Learned estimates of DFT results for materials that may not exist (not first-principles results)

Compound, Method, Remark, Result
amorphous Si0.8Ta0.2O2.1 on 3C-SiC, ML-r2SCAN with hybrid band edges, a learned potential made the glass; this method failed a lab check, conduction band offset (Si0.8Ta0.2O2.1 relative to 3C-SiC) 2.67 eV
Si3Ge/Tm0.6La0.4O1.8Sc0.2 interface, ML-r2SCAN with hybrid band edges, a learned potential made the glass; this method failed a lab check; 4f levels left out, conduction band offset (Tm0.6La0.4O1.8Sc0.2 relative to Si3Ge) 2.09 eV
monolayer MoTe2/Tm0.6Ta0.4O1.63N0.18 interface, ML-r2SCAN with hybrid band edges, a learned potential made the glass; this method failed a lab check; 4f levels left out, conduction band offset (Tm0.6Ta0.4O1.63N0.18 relative to MoTe2) 1.77 eV
monolayer WSe2/La0.9Ca0.1O1.45 interface, ML-r2SCAN with hybrid band edges, a learned potential made the glass; this method failed a lab check, conduction band offset (La0.9Ca0.1O1.45 relative to WSe2) 3.07 eV
Ge/Al0.5Si0.5O1.27N0.32 interface, ML-r2SCAN with hybrid band edges, a learned potential made the glass; this method failed a lab check, conduction band offset (Al0.5Si0.5O1.27N0.32 relative to Ge) 3.39 eV
monolayer WS2/Y0.6B0.4O1.29N0.14 interface, ML-r2SCAN with hybrid band edges, a learned potential made the glass; this method failed a lab check, conduction band offset (Y0.6B0.4O1.29N0.14 relative to WS2) 2.98 eV
GaN/Ti0.8Zr0.2O1.71N0.19 interface, ML-r2SCAN with hybrid band edges, a learned potential made the glass; this method failed a lab check, conduction band offset (Ti0.8Zr0.2O1.71N0.19 relative to GaN) 0.46 eV
InP/Mg0.9Ge0.1O1.1 interface, ML-r2SCAN with hybrid band edges, a learned potential made the glass; this method failed a lab check, conduction band offset (Mg0.9Ge0.1O1.1 relative to InP) 1.97 eV
amorphous Si1O0.44N1.04 on 4H-SiC, ML-r2SCAN with hybrid band edges, a learned potential made the glass; this method failed a lab check, conduction band offset (Si1O0.44N1.04 relative to 4H-SiC) 1.95 eV
amorphous Ge0.9Sc0.1O1.95 on Ge, ML-r2SCAN with hybrid band edges, a learned potential made the glass; this method failed a lab check, conduction band offset (Ge0.9Sc0.1O1.95 relative to Ge) 1.44 eV
GaN/Ga0.7Ho0.3O1.09N0.27 interface, ML-r2SCAN with hybrid band edges, a learned potential made the glass; this method failed a lab check; 4f levels left out, conduction band offset (Ga0.7Ho0.3O1.09N0.27 relative to GaN) 0.55 eV
amorphous Ta0.6Mg0.4O1.9 on 3C-SiC, ML-r2SCAN with hybrid band edges, a learned potential made the glass; this method failed a lab check, conduction band offset (Ta0.6Mg0.4O1.9 relative to 3C-SiC) 2.03 eV
amorphous Ta0.7Zn0.3O2.05 on Si, ML-r2SCAN with hybrid band edges, a learned potential made the glass; this method failed a lab check, conduction band offset (Ta0.7Zn0.3O2.05 relative to Si) 0.81 eV
GaN/Nb0.9Sr0.1O2.35 interface, ML-r2SCAN with hybrid band edges, a learned potential made the glass; this method failed a lab check, conduction band offset (Nb0.9Sr0.1O2.35 relative to GaN) 0.93 eV
GaN/La0.7Hf0.3O1.65 interface, ML-r2SCAN with hybrid band edges, a learned potential made the glass; this method failed a lab check, conduction band offset (La0.7Hf0.3O1.65 relative to GaN) 1.81 eV
Ge/Hf2Tb2O7 interface, ML-r2SCAN with hybrid band edges, a learned potential made the glass; this method failed a lab check; 4f levels left out, conduction band offset (Hf2Tb2O7 relative to Ge) 2.72 eV
Ga2AsP/Al0.6Si0.4O1.7 interface, ML-r2SCAN with hybrid band edges, a learned potential made the glass; this method failed a lab check, conduction band offset (Al0.6Si0.4O1.7 relative to Ga2AsP) 2.69 eV
GaN/Tm0.5Si0.5N1.17 interface, ML-r2SCAN with hybrid band edges, a learned potential made the glass; this method failed a lab check; 4f levels left out, conduction band offset (Tm0.5Si0.5N1.17 relative to GaN) 1.07 eV
4H-SiC/La2Be2O5 interface, ML-r2SCAN with hybrid band edges, a learned potential made the glass; this method failed a lab check, conduction band offset (La2Be2O5 relative to 4H-SiC) 0.73 eV
4H-SiC/La0.8Dy0.2O1.5 interface, ML-r2SCAN with hybrid band edges, a learned potential made the glass; this method failed a lab check; 4f levels left out, conduction band offset (La0.8Dy0.2O1.5 relative to 4H-SiC) 0.00 eV
4H-SiC/Si0.7Ta0.3O2.15 interface, ML-r2SCAN with hybrid band edges, a learned potential made the glass; this method failed a lab check, conduction band offset (Si0.7Ta0.3O2.15 relative to 4H-SiC) 1.53 eV
monolayer MoSe2/Nd2Zr2O7 interface, ML-r2SCAN with hybrid band edges, a learned potential made the glass; this method failed a lab check; 4f levels left out, conduction band offset (Nd2Zr2O7 relative to MoSe2) 2.74 eV
amorphous La0.8Zr0.2O1.6 on GaN, ML-r2SCAN with hybrid band edges, a learned potential made the glass; this method failed a lab check, conduction band offset (La0.8Zr0.2O1.6 relative to GaN) 1.75 eV
amorphous Zn0.7In0.3S1.15 on GaAs, ML-r2SCAN with hybrid band edges, a learned potential made the glass; this method failed a lab check, conduction band offset (Zn0.7In0.3S1.15 relative to GaAs) 0.65 eV
amorphous Tb0.9Y0.1O0.91N0.39 on monolayer WSe2, ML-r2SCAN with hybrid band edges, a learned potential made the glass; this method failed a lab check; 4f levels left out, conduction band offset (Tb0.9Y0.1O0.91N0.39 relative to WSe2) 2.08 eV
monolayer MoSe2/Ge2O3 interface, ML-r2SCAN with hybrid band edges, a learned potential made the glass; this method failed a lab check, conduction band offset (Ge2O3 relative to MoSe2) 0.50 eV
amorphous Ta2Ti2O9 on GaSb, ML-r2SCAN with hybrid band edges, a learned potential made the glass; this method failed a lab check, conduction band offset (Ta2Ti2O9 relative to GaSb) 1.02 eV
monolayer MoTe2/Al0.9Y0.1O1.5 interface, ML-r2SCAN with hybrid band edges, a learned potential made the glass; this method failed a lab check, conduction band offset (Al0.9Y0.1O1.5 relative to MoTe2) 1.64 eV
amorphous In0.8Ta0.2O1.7 on monolayer MoSe2, ML-r2SCAN with hybrid band edges, a learned potential made the glass; this method failed a lab check, conduction band offset (In0.8Ta0.2O1.7 relative to MoSe2) -0.65 eV
GaN/P0.8Lu0.2O1.67N0.42 interface, ML-r2SCAN with hybrid band edges, a learned potential made the glass; this method failed a lab check, conduction band offset (P0.8Lu0.2O1.67N0.42 relative to GaN) 4.07 eV
GaN/La0.8Al0.2O1.29N0.14 interface, ML-r2SCAN with hybrid band edges, a learned potential made the glass; this method failed a lab check, conduction band offset (La0.8Al0.2O1.29N0.14 relative to GaN) 1.53 eV
GaN/Ti0.8Zr0.2O1.9 interface, ML-r2SCAN with hybrid band edges, a learned potential made the glass; this method failed a lab check, conduction band offset (Ti0.8Zr0.2O1.9 relative to GaN) 0.65 eV